These calculated values have been blurred a little, so none is exact

CuAu-type In0.5Ga0.5As, Si_In-Zn_Ga associate, an ordered alloy by approximate hybrid DFT (HSE06) → pairing energy (isolated defects minus complex) for neutral defects 1.03 eV
zinc-blende AlAs, Si_Al-H_i associate by approximate hybrid DFT (HSE06) → pairing energy (isolated defects minus complex) for EF at midgap 0.67 eV
2H-AlN, Be_Al-V_Al associate by approximate hybrid DFT (HSE06) (remark: Be_Al–v_Al can rearrange into a lower defect; v_Al can rearrange into a lower defect) → pairing energy (isolated defects minus complex) for neutral defects 0.6 eV
bixbyite In2O3 (space group Ia-3), Ge_In-Mo_In associate by approximate hybrid DFT (HSE06) → pairing energy (isolated defects minus complex) for (Ge_In–Mo_In) (q = +4) from Ge_In (q = +1) + Mo_In (q = +3) -1.05 eV
monoclinic ordered Hf0.5Zr0.5O2 (space group Pc), La_Zr-Ti_Hf associate, an ordered alloy by approximate hybrid DFT (HSE06) (remark: the host may rearrange around La_Zr–Ti_Hf(+1); the host may rearrange around La_Zr(+2); the host may rearrange around Ti_Hf(+2)) → pairing energy (isolated defects minus complex) for Fermi level at the host's own trapped hole's level 0.17 eV
rock-salt MgO, B_Mg-B_Mg associate by approximate hybrid DFT (HSE06) → pairing energy (isolated defects minus complex) for EF at midgap 0.6 eV
wurtzite GaN (space group P63mc), O on N's site next to Sc on Ga's site by approximate hybrid DFT (HSE06) → pairing energy (isolated defects minus complex) for neutral defects 0.43 eV
zinc-blende Si0.5Ge0.5, As_Si-V_Ge associate, an ordered alloy by approximate hybrid DFT (HSE06) (remark: As_Si–v_Ge(0) can rearrange into a lower defect; v_Ge(-1) can rearrange into a lower defect) → pairing energy (isolated defects minus complex) for (As_Si–V_Ge) (q = 0) from As_Si (q = +1) + V_Ge (q = -1) 1.48 eV
wurtzite ZnO, S_O-V_Zn associate by approximate hybrid DFT (HSE06) (remark: S_O–v_Zn can rearrange into a lower defect) → pairing energy (isolated defects minus complex) for (S_O–V_Zn) (q = +1) from S_O (q = 0) + V_Zn (q = +1) 2.9 eV
α-quartz SiO2 (space group P3221), Al on Si's site next to interstitial H by approximate hybrid DFT (HSE06) → pairing energy (isolated defects minus complex) for neutral defects 5.87 eV
cubic GaAs, Cu_Ga-Te_As associate by approximate hybrid DFT (HSE06) → pairing energy (isolated defects minus complex) for (Cu_Ga–Te_As) (q = 0) from Cu_Ga (q = -1) + Te_As (q = +1) 0.31 eV
theta-Al2O3, Si_Al-V_O associate by approximate hybrid DFT (HSE06) → pairing energy (isolated defects minus complex) for (Si_Al–V_O) (q = 0) from Si_Al (q = 0) + V_O (q = 0) 1.24 eV
β-Ga2O3 (space group C2/m), C on O's site next to C on O's site by approximate hybrid DFT (HSE06) → pairing energy (isolated defects minus complex) for (C_O–C_O) (q = +1) from C_O (q = 0) + C_O (q = +1) 3.31 eV
baddeleyite (ZrO2), Cl_O-Ge_Zr associate by approximate hybrid DFT (HSE06) → pairing energy (isolated defects minus complex) for (Cl_O–Ge_Zr) (q = -1) from Cl_O (q = +1) + Ge_Zr (q = -2) 1.17 eV
3C-GaP, Cd_Ga-Zn_Ga associate by approximate hybrid DFT (HSE06) → pairing energy (isolated defects minus complex) for neutral defects 0.06 eV
zinc-blende GaSb, Ga_Sb-Ga_Sb associate by approximate hybrid DFT (HSE06) (remark: Ga_Sb(-1) may not be converged) → pairing energy (isolated defects minus complex) for (Ga_Sb–Ga_Sb) (q = -2) from Ga_Sb (q = -1) + Ga_Sb (q = -1) 0.18 eV